All values below are estimates from a machine-learned model of what the named method would give, not calculations or measurements. Some random noise has been added.

ML-predicted HSE06 predicts the incremental binding energy (separate cluster and interstitial minus the combined complex, all neutral) for the Al interstitial added to a monovacancy with three C substituted in its first shell in germanium to be 6.0 eV.
Checked the ML-predicted HSE06 defect-pair binding energy (all species neutral, positive for attraction) for Cl on the Si sublattice directly beside a single Nb atom replacing Si in silicon and got about 2.13 eV.
Checked the ML-predicted HSE06 defect-pair binding energy for a single Pd atom replacing Si in the first coordination shell of As on the Ge sublattice in SiGe, ordered as zinc blende (the real alloy is random) (remark: all defects neutral) and got 1.7 eV.
[ML-predicted HSE06] The binding energy (separated minus paired, all defects neutral) for S at an interstitial site directly beside an interstitial Ni atom in silicon is 1.1 eV.
